ML-RPBE gives the (001) facet of orthorhombic GaNb4Y2B5N2 [Cmce] an energy of hydrogen adsorption with the revised Perdew–Burke–Ernzerhof (RPBE) functional of -0.7 eV.
ML-r²SCAN+rVV10 with HSE06 band edges predicts that hexagonal WC(10-10) on a SiO2(001) (P4_12_12) substrate (remark: this method failed a lab check) has an n-type SBH of 3.6 eV.
ML-r²SCAN+rVV10 gives orthorhombic Rb2Se3(010)/chalcopyrite MgGeP2(100) (remark: this method failed a lab check) an interfacial work of separation of 0.6 J m-2.
ML-r2SCAN meta-GGA gives TaPd3 on Ge(111) an interface energy per unit area of 0.3 J m-2.
ML-r2SCAN meta-GGA gives the (100) facet of orthorhombic Al4La5 [Cmce] a surface energy of 0.9 J m-2.
ML-r2SCAN meta-GGA predicts that a dilute Cu solute in Pd [Fm-3m] has a solution energy E_sol (elemental solute reference) of -0.2 eV.
ML-r2SCAN meta-GGA predicts that CuTa/HfO2 (remark: a learned potential made the glass) has an unrelaxed interfacial separation energy per unit area of 2.0 J m-2.
ML-r²SCAN+rVV10 gives MoSi2N4 monolayer in contact with IrTe2 an unrelaxed separation energy per unit area of 0.3 J m-2.
ML-r2SCAN meta-GGA gives hexagonal MoZr2B6 [P6/mmm] a bulk modulus B0 of 263 GPa.
ML-r²SCAN with HSE06 band edges predicts that interstitial Zr in HfZr3O8 [I-42m] (remark: further charges may be stable) has a donor level (1+/0) above Ev of 4.4 eV.
ML-HSEsol gives triclinic BaOCNCl [P-1] a formation energy of -1.8 eV per atom.
ML-r²SCAN+rVV10 gives triclinic Ag3CrS8 [P1] an estimated Eg of 0.1 eV.
ML-r2SCAN meta-GGA predicts that RbKPt [Pnma] has a clamped-ion permittivity ε∞ computed with the r2SCAN functional of 5.6.
ML-r2SCAN meta-GGA predicts that fluorine in hexagonal close-packed cobalt at 850 K has a free energy of solute segregation to grain boundaries of -1.1 eV.
ML-HSE06 hybrid DFT predicts that monoclinic In2Au2SeS3 [C2] has an electronic part of the relative permittivity (εel) of 6.4.
ML-r2SCAN meta-GGA predicts that cubic AlGaScY [F-43m] has a formation energy of -0.5 eV per atom.